These calculated values have been blurred a little, so none is exact

Compound	Space group	Case	Functional	Remark	Result
Al2O3	C2/m	Zn on interstitial sites with charge +2, θ-phase	approximate r2SCAN	-	migration barrier (along [0 1 0]) 1.25 eV
GeO2	-	Fe_int in the +2 charge state, rutile	approximate r2SCAN	At the highest saddle the closed shell isn't the lowest electronic state; If the spin changes on the way, to 4 unpaired electrons, the barrier in r2SCAN could be as low as 0.62 eV; If the spin changes on the way, to 2 unpaired electrons, the barrier in r2SCAN in the smaller cell could be as low as 1.18 eV	migration barrier (along [0 0 1]) 2.98 eV
wurtzite GaN	P63mc	calcium atom occupying a gallium site paired with a vacancy on the nitrogen site	approximate HSE06	-	+2/+1 ionization level above the VBM 1.23 eV
4H-SiC	-	Ge on Si's site next to Si on C's site	approximate HSE06	Ge_Si–Si_C(+1) can rearrange into a lower defect	binding energy (positive if they attract) (Ge_Si(0) + Si_C(+1) → Ge_Si–Si_C(+1)) -0.11 eV
monoclinic ZrO2	-	Ta on the Zr site beside substitutional La on the Zr sublattice	approximate HSE06	-	defect-pair binding energy for La_Zr(0) + Ta_Zr(+1) → La_Zr–Ta_Zr(+1) -0.13 eV
sinoite (Si2N2O)	-	complex of a vacant O site and a V_Si vacancy	approximate HSE06	v_Si can rearrange into a lower defect	charge-conserving binding energy for v_O(0) + v_Si(-1) → v_O–v_Si(-1) 3.79 eV
monoclinic HfO2	-	nearest-neighbour configuration of Sn occupying one Hf site and Mg substituting for Hf	approximate HSE06	-	binding energy (positive if they attract) (Mg_Hf(-2) + Sn_Hf(-2) → Mg_Hf–Sn_Hf(-4)) -0.35 eV
wurtzite AlN	-	nearest-neighbour pair of substitutional Be on the Al site and Zr substituting for Al	approximate HSE06	at or just beyond a band edge in HSE06	transition level for -1/-2 relative to the VBM 5.79 eV
β-Ga2O3	-	Al occupying one Ga site next to Ti at a site normally held by Ga	approximate HSE06	-	ε(+1/0) − E_V 3.46 eV
alpha-quartz SiO2	P3221	Hf occupying one Si site and the Zr-on-Si substitution side by side	approximate HSE06	-	energy released by the reaction Hf_Si(0) + Zr_Si(-1) → Hf_Si–Zr_Si(-1) 0.15 eV
diamond	-	As on the C site paired with a missing C atom	approximate HSE06	-	binding energy (positive if they attract) (Fermi level at the conduction band's bottom) 10.64 eV
bixbyite In2O3	-	N_O substitutional defect next to the Mo_In substitutional defect	approximate HSE06	-	binding energy (positive if they attract) (Mo_In(+2) + N_O(-1) → Mo_In–N_O(+1)) 1.82 eV
zinc-blende GaAs	F-43m	nearest-neighbor pair of substitutional silicon on the gallium sublattice and silicon replacing an arsenic atom	approximate HSE06	-	binding energy of the complex formed via Si_As(-1) + Si_Ga(+1) → Si_As–Si_Ga(0) 0.75 eV
SiGe, ordered as zinc blende (the real alloy is random)	-	F interstitial paired with a F_i interstitial	approximate HSE06	F_i–F_i(0) can rearrange into a lower defect; at or just beyond a band edge in HSE06	depth of the 0/-2 level below the CBM -0.29 eV
silicon	-	In_Si substitution paired with a sodium interstitial	approximate HSE06	-	binding energy with pair and constituents neutral 1.33 eV
β-Si3N4	-	+2 state of Mn atom at an interstitial site, unpaired electrons: 5	approximate r2SCAN	-	long-range migration barrier (along [0 0 1]) 0.66 eV
hafnon (HfSiO4)	-	nearest-neighbor pair of interstitial H and P in place of one Si atom	approximate HSE06	-	+2/0 level, VBM-referenced 3.55 eV
rhombohedral LaAlO3	-	vacancy of La next to a vacancy of O	approximate HSE06	-	distance of the +1/0 level below the conduction band 4.5 eV
rutile TiO2	P42/mnm	Mg occupying one Ti site with a single Ga atom replacing Ti as its nearest neighbour	approximate HSE06	sensitive to the host's soft mode; the host may rearrange around Ga_Ti–Mg_Ti(+2)	complex binding energy for total charge +2 -0.33 eV